Rough figures, taken from calculations and perturbed at random.

The valence offset (film less substrate) that approximate r2SCAN+rVV10 with HSE06 band edges assigns to the R3̄c LaAlO₃ (0001)/P6₃/mmc WS₂ (0001) heterointerface is -2.62 eV.
As for Pbam Bi2Al4O9(100) on Fd-3m Ge(110), the valence offset (film less substrate) with approximate r2SCAN+rVV10 with HSE06 band edges comes out at -2.18 eV.
The approximate r2SCAN+rVV10 with HSE06 band edges data give the valence offset (film less substrate) for the P4₂/nmc HfO₂ (001)/Pnma Ca₂Si (001) heterointerface as -4.52 eV.
Going by approximate r2SCAN+rVV10 with HSE06 band edges, the valence offset (film less substrate) for the Pnma SrH₂ (011)/Fm3̄m PbS (100) heterointerface should be about -1.77 eV.
The valence offset (film less substrate) obtained with approximate r2SCAN+rVV10 with HSE06 band edges for R-3 CrCl3(0001) on Fm-3m Na2O(111) is about -2.46 eV.
Result for the P4̄m2 HgCdTe₂ (001) [zincblende (100)]/P4̄m2 CdZnTe₂ (100) [zincblende (110)] heterointerface, approximate r2SCAN+rVV10 with HSE06 band edges level, valence offset (film less substrate): about 0.33 eV.
Evaluating the valence offset (film less substrate) for the Pnma Bi₂S₃ (100)/I4̄2d CdSnP₂ (110) heterointerface with approximate r2SCAN+rVV10 with HSE06 band edges gives about -1.39 eV.
Going by approximate r2SCAN+rVV10 with HSE06 band edges, the valence offset (film less substrate) for the Pn3̄m Cu₂O (111)/P3̄m1 Ba₅Nb₄O₁₅ (0001) heterointerface should be about 2.5 eV.
For the valence offset (film less substrate) of the P4̄3m Cu₃NbSe₄ (100)/P4/nmm LaSF (001) heterointerface, approximate r2SCAN+rVV10 with HSE06 band edges yields 1.47 eV.
For the Pmc2₁ AlInN₂ (110) [wurtzite (10-10)]/R3̄m RbErS₂ (0001) heterointerface (remark: 4f levels left out), we find the approximate r2SCAN+rVV10 with HSE06 band edges valence offset (film less substrate) to be about -2.60 eV.
What does approximate r2SCAN+rVV10 with HSE06 band edges give for the valence offset (film less substrate) of the C2/m Ga₄GeO₈ (201̄)/Pnma BaSi₂O₅ (100) heterointerface? -1.32 eV.
For C2/m Y2Si2O7(110) on Pnma InSbS3(001), the approximate r2SCAN+rVV10 with HSE06 band edges valence offset (film less substrate) is about -1.22 eV.
